Neural-network predictions for known or invented materials.

According to ML-r2SCAN meta-GGA, SrReH9 (10-13) (No. 194) has a surface energy γ of 0.3 J m-2.
At the ML-r2SCAN meta-GGA level, a single palladium impurity atom in fcc Ni shows a solution energy relative to the elemental solute of 0.3 eV.
At the ML-r2SCAN meta-GGA level, the (100) surface of AuNiGa5 (P4/mmm) shows an electron work function of 4.4 eV.
At the ML-r2SCAN+rVV10 level, Mg6IrCu5 (No. 65) shows an elastic shear modulus of 40 GPa.